We used a machine-learned model to estimate what the named method would give for every value below; these are not calculations or measurements. Some random noise has been added.

The surrogate r2SCAN number for the best-site segregation energy (interface minus semiconductor interior) of the lithium interstitial where VGe2 (CrSi2 type) meets Si (111) (remark: an idealized interface) is -0.67 eV.
Property: relaxed separation work; system: the interface between RuAl (110) and spinel-structured MgAl2O4 (001) containing 2.3 hydrogen atoms per square nanometre (remark: this method failed a lab check: a work of adhesion's change between two substrates); surrogate r²SCAN+rVV10 value: about 0.6 J/m^2.
For reference, the surrogate HSE06 interstitial detachment energy (cost of moving the added interstitial far from the cluster, all species neutral) for the defect in diamond-cubic germanium (#227) made by adding interstitial molybdenum to a cluster of three B substituted next to a vacancy is 4.6 eV.
The surrogate r2SCAN functional places the bulk-to-interface segregation energy for an interface between ScPd3 and Si (111) containing the hydrogen interstitial (remark: an idealized interface) at -1.2 eV.
In surrogate r2SCAN, the interfacial dopant segregation energy associated with hafnium at an interstitial site sitting between the a-TaYO4 film and the Si (001) surface (remark: an idealized interface; a learned potential made the glass) is -1.3 eV.
The E<sub>b</sub> (energy cost of separating the pair) for neutral defects obtained with surrogate HSE06 for P substituting for Ti next to a vanadium interstitial in antiferrodistortive SrTiO<sub>3</sub> is about 2.41 eV.
As for a layer of CuZn (110) on a substrate of rock salt-structured ZrN (001) with 9.5 atoms/nm² of titanium sandwiched between them (remark: not checked against measurements), the separation energy per unit area (after relaxation, impurity kept on the side that minimizes the energy) with surrogate r2SCAN comes out at 3.2 J/m^2.
Method: surrogate r²SCAN+rVV10; property: separation energy per unit area (after relaxation, impurity kept on the side that minimizes the energy); structure: Ru (0001) on lithium niobate-structured LiTaO3 (10-10) with oxygen at 7.1 atoms per nm² between them (remark: this method failed a lab check: a work of adhesion's change between two substrates); value: about 0.8 J/m^2.
For Mg on La's site next to interstitial Ti in hexagonal La2O3 (P-3m1), the pair binding energy (neutral defects, energy cost of separating the pair) expected from surrogate HSE06 is 5.53 eV.
Here the binding energy for neutral pair from neutral constituents (positive if bound) for boron at the beryllium position paired with silicon at the oxygen position in wurtzite BeO (P63mc) is given by surrogate HSE06 as 4.13 eV.
